Output of a DFT surrogate (not calculations).

Within ML-r2SCAN+rVV10, amorphous In71Si20Ag9 oxide (remark: a learned potential made the glass) is found to have an average cation coordination of 5.26.

Within ML-r2SCAN+rVV10, a-Si₀.₅₆Y₀.₂₇Te₀.₁₇O₁.₃₅₆N₀.₃₃₉ (remark: a learned potential made the glass) is found to have an average cation coordination of 4.75.

Within ML-r2SCAN+rVV10, amorphous Al67Co33 oxynitride with 35% N (remark: a learned potential made the glass) is found to have an average cation coordination of 4.37.

Within ML-r2SCAN+rVV10, Al₀.₄₉Si₀.₁₉La₀.₁₈Hf₀.₁₄OxNy glass (N/(N+O) = 0.1) (remark: a learned potential made the glass) is found to have an average cation coordination of 5.04.